Rough figures, taken from calculations and perturbed at random

approximate HSE06 hybrid DFT run on 4H-SiC [P63mc], interstitial C next to interstitial F (remark: the host may rearrange around C_i–F_i(+3); the host may rearrange around C_i–F_i(+1)) finished: E_CBM - E(3+/1+) = 2.44 eV
approximate HSE06 hybrid DFT run on elemental silicon-I, complex of a substitutional N impurity and Ni in an interstitial position (N_Si–Ni_i) (remark: the host may rearrange around N_Si–Ni_i(0); the host may rearrange around N_Si–Ni_i(-1)) finished: E_CBM - E(0/1-) = 0.15 eV
approximate HSE06 hybrid DFT run on alpha-tin(II) oxide [P4/nmm, tetragonal], complex of substitutional Na on the Sn site and an O monovacancy (Na_Sn–V_O) (remark: at or just beyond a band edge in HSE06) finished: E_CBM - E(1+/1-) = 0.42 eV
approximate HSE06 hybrid DFT run on monoclinic zirconium(IV) oxide, complex of substitutional Cl on the O site and substitutional N on the O site (Cl_O–N_O) finished: E_CBM - E(0/1-) = 0.42 eV